Properties predicted by machine learning for possibly hypothetical materials (not first-principles results).

formula, symmetry, system, method, remark, formation energy at the VBM for charge state +1 [eV]
triclinic La3Mo4O16F, P-1, "sulfur substituting for fluorine, at the chemical potential limit most favorable to the defect", ML-r2SCAN with HSE06 band edges, further charges may be stable, -0.56
tetragonal Sr2TeH2, I4/mmm, "bromine substituting for tellurium, at the chemical potential limit most favorable to the defect", ML-r2SCAN with HSE06 band edges, further charges may be stable, -1.84
tetragonal TeO2, P4_12_12, "hydrogen in an interstitial position, at the chemical potential limit most favorable to the defect", ML-r2SCAN with HSE06 band edges, further charges may be stable, -1.50
cubic K3Sb, Fm-3m, "strontium substituting for potassium, at the chemical potential limit most favorable to the defect", ML-r2SCAN+rVV10 with HSE06 band edges, further charges may be stable, -0.95
monoclinic Sc3BiSb12Se24, Cm, "antimony vacancy, at the chemical potential limit most favorable to the defect", ML-r2SCAN+rVV10 with HSE06 band edges, further charges may be stable, 0.78
trigonal BaMg5As4, P-3m1, "oxygen substituting for arsenic, at the chemical potential limit most favorable to the defect", ML-r2SCAN with HSE06 band edges, further charges may be stable, 0.68
rhombohedral HfS2, R-3m, "bismuth substituting for sulfur, at the chemical potential limit most favorable to the defect", ML-r2SCAN+rVV10 with HSE06 band edges, further charges may be stable, 1.00
CaB4S7, Pmn21, "interstitial Ca, in the growth that favours it most", ML-r2SCAN with HSE06 band edges, further charges may be stable, 3.72
cubic Sm3Au3Bi4, I-43d, "cobalt substituting for samarium, at the chemical potential limit most favorable to the defect", ML-r2SCAN+rVV10 with HSE06 band edges, further charges may be stable, 2.85
rhombohedral KZn2(BO3)I2, R32, "potassium vacancy, at the chemical potential limit most favorable to the defect", ML-r2SCAN with HSE06 band edges, further charges may be stable, 1.93
tetragonal BaSiAs2, I-42d, "barium self-interstitial, at the chemical potential limit most favorable to the defect", ML-r2SCAN with HSE06 band edges, further charges may be stable, 4.25
orthorhombic HfO2, Pbca, "aluminum substituting for hafnium, at the chemical potential limit most favorable to the defect", ML-r2SCAN with HSE06 band edges, further charges may be stable, 2.00
hexagonal NaZnAsO4, P6_3, "chlorine substituting for oxygen, at the chemical potential limit most favorable to the defect", ML-r2SCAN with HSE06 band edges, further charges may be stable, -1.15
trigonal BiLaTeO6, P312, "bismuth vacancy, at the chemical potential limit most favorable to the defect", ML-r2SCAN with HSE06 band edges, further charges may be stable, 4.43
triclinic C9H8ClNO3, P-1, "antisite carbon on the nitrogen sublattice, at the chemical potential limit most favorable to the defect", ML-r2SCAN with HSE06 band edges, further charges may be stable, 0.95
monoclinic CuSi2P3, Cc, "iron substituting for copper, at the chemical potential limit most favorable to the defect", ML-r2SCAN with HSE06 band edges, further charges may be stable, 1.07